These calculated values have been blurred a little, so none is exact

| Formula | Symmetry | Case | Theory | Remark | Result |
|---|---|---|---|---|---|
| baddeleyite-type HfO2 | - | complex of Ca at a Hf site and Si replacing a Hf atom | approximate HSE06 | the host may rearrange around Ca_Hf–Si_Hf(+1); a lower state of Ca_Hf–Si_Hf(+1) may be missing; the host may rearrange around Ca_Hf–Si_Hf(0) | +1/0 thermodynamic level (from VBM) 0.22 eV |
| wurtzite GaN | - | Cd replacing a Ga atom | approximate HSE06 | - | thermodynamic 0/-1 level above the valence band -0.06 eV |
| wurtzite AlN | - | nearest-neighbour configuration of one Zn atom in place of a host Al atom and Zn on the Al sublattice | approximate HSE06 | - | transition level above valence band (+1/0) 0.35 eV |
| α-Al2O3 | R-3c | C atom occupying an O site next to a vacant O site | approximate HSE06 | - | thermodynamic +1/0 level above the valence band 3.87 eV |
| β-Si3N4 | - | vacancy on the Si site paired with an O_i interstitial | approximate HSE06 | v_Si–O_i(0) can rearrange into a lower defect; v_Si–O_i(-1) can rearrange into a lower defect; v_Si–O_i can rearrange into a lower defect | position of the 0/-1 level above the VBM 1.29 eV |
| 4H-SiC | - | P_C-O_i complex | approximate HSE06 | P_C–O_i(+1) is lower with its parts further apart; at or just beyond a band edge in HSE06 | +3/+1 ionization level above the VBM 0.01 eV |